A fitted model's guesses for possibly hypothetical materials.

We ran ML-r2SCAN+rVV10 with HSE06 band edges on a NbGe<sub>2</sub>(10-10)/KNdTe<sub>2</sub>(10-14) stack (remark: this method failed a lab check; 4f levels left out) and found that its electron barrier is 0.55 eV.

We ran ML-r2SCAN+rVV10 with HSE06 band edges on a ZrTe<sub>2</sub>(0001)/CaHBr(001) stack (remark: this method failed a lab check) and found that its electron barrier is 2.61 eV.